Neither calculated nor measured, every value below is a machine-learned model's estimate of what the named method would find. Some random noise has been added.

Here the complex binding energy for neutral pair from neutral constituents (positive = bound) for a Pt–S defect pair (Pt_Si–S_i) in diamond cubic silicon (Fd-3m) is given by estimated hybrid DFT (HSE06) as 1.3 eV.
Using estimated hybrid DFT (HSE06), we find that the overall binding energy for the dopant-decorated vacancy BZn2V in diamond cubic Si (Fd-3m) (remark: all defects neutral) is 4.0 eV.
With exchange and correlation described by estimated hybrid DFT (HSE06), the binding energy (positive if they attract) (between neutral defects) for an Au–Pd defect pair ($\mathrm{Au_{Ge}}$–$\mathrm{Pd_{i}}$) in zinc-blende Si$_{0.5}$Ge$_{0.5}$ (compositionally ordered alloy) is 1.3 eV.
We consider substitutional sulfur next to the platinum interstitial in diamond-cubic Ge (Fd-3m, no. 227), for which the estimated hybrid DFT (HSE06) E_b for neutral pair from neutral constituents (positive if bound) is about 0.9 eV.
The value we adopt for the estimated hybrid DFT (HSE06) interstitial trapping energy (energy before capture minus energy after, neutral charge states throughout) of the complex formed when nickel at an interstitial site joins the vacancy-dopant cluster Bi4V in diamond cubic silicon (Fd-3m) is about 0.4 eV.
The value we adopt for the estimated hybrid DFT (HSE06) binding energy of the complex (energy cost of separating the pair) for neutral defects of a boron-for-silicon substitution adjacent to a tungsten interstitial defect in zinc-blende SiGe (F-43m, ordered arrangement of the alloy atoms) is about 1.3 eV.
At the estimated hybrid DFT (HSE06) level, the binding energy of the added interstitial for chromium at an interstitial site added to a vacancy decorated with one Bi on adjacent substitutional sites in diamond-cubic germanium (#227) (remark: all defects neutral) is 2.4 eV.
As for the sodium-palladium pair (Naᵢ–Pdᵢ) in zinc-blende Si₀.₅Ge₀.₅ (F4̄3m, alloy with ordered site occupancy), the binding energy of the complex for neutral pair from neutral constituents (positive if bound) with estimated hybrid DFT (HSE06) comes out at 1.1 eV.
